crystal  space group  method  remark  ω_max(Γ) [1/cm]
GdCuO2  R-3m  ML-r²SCANh  without LO-TO splitting  694
Si6Sn4H10S6O9  R-3  ML-DFT-HSE06  without LO-TO splitting  2985
Au1 P5 Sr8  #82  ML-r²SCAN+rVV10  without LO-TO splitting  242
Mg1 O14 Sn2 Ti6  #55  ML-r²SCAN+U  without LO-TO splitting  834
Pt1 Sc4 Y4 Zn2  #164  ML-DFT-r2SCAN  without LO-TO splitting  226
CoMnTa4O12  Cmmm  ML-r²SCAN+U  without LO-TO splitting  889
Ca1 O2 Sn1  #113  ML-r²SCAN+U  without LO-TO splitting  591
Cs7Hf4U9NO37  R-3m  ML-DFT-r2SCAN  without LO-TO splitting  885
Be1 Cd3 S4  #121  ML-DFT-r2SCAN  without LO-TO splitting  479
F2 Tl2 Zn2  #12  ML-DFT-r2SCAN  without LO-TO splitting  299
Ca3 Cs1 O6 Ru1  #216  ML-DFT-r2SCAN  without LO-TO splitting  664
La2PdS5  Pc  ML-r²SCAN+rVV10  without LO-TO splitting  397
TbCoSi3  I4mm  ML-DFT-r2SCAN  without LO-TO splitting  409
Ge2 Mn4 O1  #139  ML-DFT-r2SCAN  without LO-TO splitting  421
YCrSe3  Pnma  ML-r²SCAN+rVV10  without LO-TO splitting  280
NaScCo₂H₃C₃O₉  #2  ML-r²SCAN+U  without LO-TO splitting  3261